Estimated by a model fitted to DFT

ThN (100) (Fm-3m)/BiInO3 (110) (Pna21) by ML-predicted r2SCAN+rVV10 (remark: this method failed a lab check: work of separation) → work per unit area to separate the interface into two free surfaces 2.57 J/m2
BaZnOS (110) (Cmcm)/SiC (110) (F-43m) by ML-predicted r2SCAN+rVV10 → work per unit area to separate the interface into two free surfaces 3.14 J/m2
Pt3Si (110) (C2/m)/BaSiO3 (001) (P212121) by ML-predicted r2SCAN+rVV10 (remark: this method failed a lab check: work of separation) → work per unit area to separate the interface into two free surfaces 1.22 J/m2
YSe (100) (Fm-3m)/AlO2H (100) (Pnma) by ML-predicted r2SCAN+rVV10 (remark: this method failed a lab check: work of separation) → work per unit area to separate the interface into two free surfaces 0.47 J/m2
MoN (10-10) (P63mc)/NaBr (100) (Fm-3m) by ML-predicted r2SCAN+rVV10 (remark: this method failed a lab check: work of separation) → work per unit area to separate the interface into two free surfaces 0.69 J/m2
Ti (10-10) (P63/mmc)/Bi2GeTe4 (0001) (R-3m) by ML-predicted r2SCAN+rVV10 (remark: this method failed a lab check: work of separation) → work per unit area to separate the interface into two free surfaces 2.35 J/m2
Cu (111) coating on NbN (110) by ML-predicted r2SCAN+rVV10 (remark: this method has passed no lab check, and failed one on pairs that react) → reversible work per unit area to separate the interface into two free surfaces 2.95 J/m2
P63/mmc CuScO2(11-20) on I41/a BaWO4(001) by ML-predicted r2SCAN+rVV10 → work per unit area to separate the interface into two free surfaces 0.98 J/m2
NiB (110) (Cmcm)/Ru4Si3 (001) (Pnma) by ML-predicted r2SCAN+rVV10 → work per unit area to separate the interface into two free surfaces 4.17 J/m2
CaF2 (110) (Fm-3m)/YNiSb (110) (F-43m) by ML-predicted r2SCAN+rVV10 → work per unit area to separate the interface into two free surfaces 0.9 J/m2
Fm-3m TbAs(100) on Cmce CoGe2(110) by ML-predicted r2SCAN+rVV10 → work per unit area to separate the interface into two free surfaces 2 J/m2
P4/mmm CuAu(001) on Pca21 PtGeSe(010) by ML-predicted r2SCAN+rVV10 (remark: this method failed a lab check: work of separation) → work per unit area to separate the interface into two free surfaces 1.94 J/m2
Fm-3m Al(111) on Fm-3m Li2O(111) by ML-predicted r2SCAN+rVV10 (remark: this method failed a lab check: work of separation) → work per unit area to separate the interface into two free surfaces 0.65 J/m2
V3Sn (100) (Pm-3n)/ZrO2 (110) (Fm-3m) by ML-predicted r2SCAN+rVV10 (remark: this method failed a lab check: work of separation) → work per unit area to separate the interface into two free surfaces 2.09 J/m2
Tm (10-10) (P63/mmc)/KNdS2 (0001) (R-3m) by ML-predicted r2SCAN+rVV10 (remark: this method failed a lab check: work of separation) → work per unit area to separate the interface into two free surfaces 0.38 J/m2
ScGe (010) (Cmcm)/ZnGeAs2 (110) (I-42d) by ML-predicted r2SCAN+rVV10 (remark: this method failed a lab check: work of separation) → work per unit area to separate the interface into two free surfaces 1.53 J/m2